About these data: all values are estimated by a machine-learned model of the named method and are neither calculated nor measured. Some random noise has been added.

Here the defect-pair binding energy for SiGe, ordered as zinc blende (the real alloy is random) with the Ni interstitial sitting right next to Hf substituting for Si (remark: all defects neutral) is given by estimated HSE06 as 0.34 eV.
Estimated vacancy-dopant cluster binding energy (amount by which the neutral cluster lies below all its isolated neutral parts) for a vacancy with one Bi and two S on neighbouring lattice sites in Si (estimated HSE06): 7.53 eV.
The table lists the estimated r2SCAN relaxed work of adhesion for NiAl(110) on B-ended aluminium diboride-type ZrB2(0001) with an amount of S equivalent to 0.38 ML where the two meet (remark: not checked against measurements) as about 0.3 J/m2.
Q: What is the estimated r2SCAN segregation energy per dopant atom for Bi substituting for Si sitting between the Er2Pt (relaxed from COD 1524412) film and the SiGe(110) surface (remark: an idealized interface)? A: about -1.8 eV.
In the estimated HSE06 description of the Cu_i defect captured by a single Zn vacancy in zinc-blende ZnS, the neutral-pair binding energy is about 5.23 eV.
Result for the TiN(001)-on-TiB(210) (FeB structure) interface carrying N at a coverage of 0.28 ML (remark: this method has passed no lab check, and failed one on pairs that react), estimated r2SCAN+rVV10 level, film-substrate work of separation (including relaxation, with the impurity remaining on the surface where it is more stable): 0.4 J/m2.
Q: What is the estimated r2SCAN+rVV10 work of separation (relaxed, with the impurity staying on whichever surface gives the lower energy) for Pd(111)/OsO2(110) (rutile structure) with 6.6 atoms/nm² of B between film and substrate (remark: this method has passed no lab check, and failed one on pairs that react)? A: 2.32 J/m2.
Entry for the Ta(110)/β-gallia-type Al2O3(100) interface after the addition of B at an areal density of 9.2 nm^-2 (remark: not checked against measurements): estimated r2SCAN relaxed work of adhesion = about 0.46 J/m².
At the estimated r2SCAN level, the relaxed separation work (lower of the values for leaving the impurity on the film or on the substrate) for the In(101)/δ-MoN-type MoN(0001) interface after the addition of H impurities at 1.1e15 cm⁻² (remark: not checked against measurements) is 0.15 J/m2.
For an overlayer of K(110) on GaN(10-10) (wurtzite structure) with a sheet density of 5.7e14 Zr atoms per cm² at the buried interface (remark: this method failed its lab check), the estimated r2SCAN+rVV10 relaxed film-substrate work of separation is 0.8 J/m2.
Modelling a layer of Ag(001) on a substrate of MoSi2(001) (molybdenum disilicide structure) with an amount of N equivalent to 0.91 ML sandwiched between them (remark: this method has passed no lab check, and failed one on pairs that react) with estimated r2SCAN+rVV10, one finds that the relaxed film-substrate work of separation is 1.2 J/m².
The binding energy (neutral pair relative to its separate neutral parts, positive if bound) for an interstitial Mo atom in the first coordination shell of a single Bi atom replacing Si in silicon, according to estimated HSE06, is 0.09 eV.
Our estimated HSE06 estimate of the neutral-pair binding energy for substitutional B on the Si site paired with As at a site normally held by Si at nearest-neighbour distance in SiGe, ordered as zinc blende (the real alloy is random) is 1.55 eV.
The estimated HSE06 interstitial detachment energy (cost of moving the added interstitial far from the cluster, all species neutral) for the defect in silicon made by adding a single vanadium interstitial to a vacancy decorated with four In on adjacent substitutional sites is 1.21 eV.
